Estimates, from a fitted model

# ML-estimated dielectric constant; ML-estimated formation enthalpy [eV/atom]
Ba2YbCe0.0126Ti0.0054NbO6.036 = 34.7, -3.46
strontium tantalum zinc oxide Sr3Ta2ZnO9 = 32.2, -3.14
CuSr(MoO4)2 = 9.5, -2.11
Y2Si3N2O6 = 9.3, -3.00
P-3m1 La0.99Bi0.01GdO3 = 28.7, -3.77
ScAl(BS3)2 = 11.2, -1.13
barium strontium titanium oxide Ba0.87Sr0.13TiO3 = 393, -3.45
SiFe10Pb3O20 = 19.4, -1.71
Ca4Eu0.01Gd0.99B3O10 = 10.5, -3.29
lanthanum manganese tin oxide La2MnSnO6 = 20.4, -2.94
Li2Rb2S4Si = 7.7, -1.42
lead titanium tin oxide PbTi0.59Sn0.41O3 = 720, -2.14
Mo2TeO8 = 21.9, -1.71
manganese nickel oxide MnNiO2 = 15.2, -1.66
silver tantalum niobium oxide AgTa0.13Nb0.87O3 = 199, -2.08
K8Nb2Sn3O15 = 11.4, -2.27
V0.08Ta0.92TiGdS6 = 40.3, -1.54
Ca2ZnSO6 = 10.8, -2.53
KPr(WO4)2 = 12.6, -2.70
La2Si3O9 = 9.8, -3.47
lithium strontium phosphide Li4SrP2 = 14.2, -0.94
europium titanium tantalum sulfide EuTiTaS6 = 36.0, -1.51
Ba5Al2In2NbBrO13 = 15.5, -2.95
Cs3GdAs2O8 = 10.0, -2.30